Estimates, from a fitted model

Columns: ML-estimated bulk modulus [GPa]; ML-estimated energy of formation [eV/atom]; ML-estimated Vickers hardness [GPa]; ML-estimated mean atomic volume [Å³]; ML-estimated polycrystalline Young's modulus [GPa]
Ho<sub>6</sub>BeS<sub>10</sub> is 80 -2.19 4.35 21.2 98
Ag<sub>2</sub>Mn<sub>3</sub>H<sub>4</sub>Se<sub>3</sub>O<sub>16</sub> is 47 -1.14 3.05 11.89 53
CsLaFe<sub>4</sub>As<sub>4</sub> [P4/mmm, tetragonal] is 59 -0.55 4.45 20.6 91
Tl<sub>0.6</sub>K<sub>3.4</sub>H<sub>8</sub>N<sub>4</sub> [I-4, tetragonal] is 17 -0.29 1.32 13.84 25.6
Co3Hf is 180 -0.31 4.57 12.90 166
Ta2Pd2W3N3 is 320 -0.57 11.8 12.30 350
SrErGe<sub>4</sub>Sb<sub>7</sub> is 53 -0.35 3.62 26.7 69
Zn2Bi2O5 is 70 -1.41 3.87 14.56 87
HfCd<sub>3</sub> is 80 -0.09 1.87 20.8 101
BaClF<sub>0.94</sub>Br<sub>0.06</sub> [P4/nmm, tetragonal] is 44 -3.60 1.07 23.8 49.9
Cd<sub>2</sub>Os<sub>2</sub>S<sub>7</sub> is 73 -0.46 3.93 19.30 87
Eu<sub>2</sub>Pd<sub>2</sub>O<sub>7</sub> is 190 -1.88 9.7 12.10 192
K<sub>1.5</sub>Na<sub>0.5</sub>MgC<sub>2</sub>O<sub>6</sub> is 55 -2.15 3.07 12.14 74
LuP5O12 is 40 -2.60 6.5 13.88 64
SrSm2Ga2O7 is 160 -3.11 9.8 12.46 206
TiV0.98Cr0.02InC is 160 -0.57 4.69 13.94 226
NaGdSi<sub>3</sub>O<sub>8</sub> is 80 -3.24 7.1 13.05 100
H<sub>4</sub>P<sub>4</sub>NBrO<sub>6</sub> is 18 -1.37 1.98 13.39 27.4
Al<sub>4</sub>Sb<sub>2</sub>O<sub>9</sub> is 100 -2.74 9.0 11.99 157
BaSe<sub>2</sub>O<sub>6</sub> is 30 -1.54 2.32 16.38 36.1
cerium gold phosphide (CeAu2P2) is 100 -0.72 3.55 19.56 107
EuRh [Pm-3m] is 75 -0.53 1.76 21.7 69
PbEuO2I is 50 -2.18 2.79 22.2 65
AgBe(CO3)(OH) is 53 -1.57 3.07 10.47 51